Predictions of a model fitted to DFT for real and hypothetical materials (not calculations):

InSiO3 (space group R3) was studied in ML-HSE06, where its ε_inf equals 3.7.